Within ML-r2SCAN meta-GGA, Ti6IrZn5 in No. 65 is found to have an ω_p of 2.00 eV. Within ML-r2SCAN+U, SrCoF6 in No. 12 (remark: without LO-TO splitting) is found to have a highest-frequency Γ mode without LO–TO splitting of 642 cm⁻¹. Within ML-r2SCAN+rVV10, non-crystalline Te25.4Al7.8Zn2.1O64.7 (remark: a learned potential made the glass) is found to have a formation energy per atom of -1.51 eV/atom. The (011) surface of Li7Zn4InC4S16 in No. 3 was studied in ML-r2SCAN meta-GGA, where its surface energy equals 0.33 J/m^2. R3c BiAlO3(11-20) on P2/c ScNbO4(110) was studied in ML-r2SCAN+rVV10 (remark: this method failed a lab check), where its ideal work of separation equals 1.93 J/m^2. bilayer FeBr3 was studied in ML-r2SCAN+rVV10 (remark: this method failed a lab check), where its W_sep equals 0.202 J/m^2. hexagonal yttrium indium oxide in No. 185 was studied in ML-r2SCAN+U, where its incompressibility equals 158 GPa. Within ML-r2SCAN with HSE06 band edges, La on Ca's site in CaY2S4 in Pnma (remark: further charges may be stable) is found to have a (+/0) thermodynamic transition level above the valence band edge of 2.51 eV. SrAl2As2 in P2/m was studied in ML-r2SCAN, averaged at 300 K, over all directions, where its avg. m_h* equals 0.42 m_0. Ba0.5Pb0.5SnO3/Y0.5Bi0.5ScO3, pseudomorphic on Ba0.5Pb0.5SnO3(001) was studied in an ML model of a dielectric-dependent hybrid with spin–orbit coupling (remark: this method failed a lab check), where its valence band offset E_v(Ba0.5Pb0.5SnO3) − E_v(Y0.5Bi0.5ScO3) equals -0.81 eV. The (102) surface of ordered CuCl0.75Br0.25 in No. 121 was studied in ML-r2SCAN meta-GGA, where its surface energy equals 0.10 J/m^2. Within ML-HSE06 with spin–orbit coupling, InAlAs (In content 18.75%)/ZnMgSe (Zn content 31.25%), pseudomorphic on InP(001) (remark: this method failed a lab check) is found to have a valence band offset E_v(In0.1875Al0.8125As) − E_v(Zn0.3125Mg0.6875Se) of 1.24 eV. Within ML-r2SCAN+rVV10, a neutral vanadium vacancy defect (Va_V) in Ce3AlVS7 in No. 173 (V-rich) is found to have an E_form of 2.05 eV. Within ML-r2SCAN meta-GGA, a-FeMoNbB (atomic ratio Fe:Mo:Nb:B = 59:11:6:24) (remark: a learned potential made the glass) is found to have a gravimetric density of 7.72 g/cc. CuAl2Se3I in No. 8 was studied in ML-r2SCAN+rVV10, where its hole effective mass m_p* equals 1.03 m_0. Within an ML model of a dielectric-dependent hybrid with spin–orbit coupling, SrHf0.5Sn0.5O3/BiScO3 on La0.5Bi0.5Ga0.25Sc0.75O3(001) (remark: this method failed a lab check) is found to have a valence band offset E_v(SrHf0.5Sn0.5O3) − E_v(BiScO3) of -1.53 eV.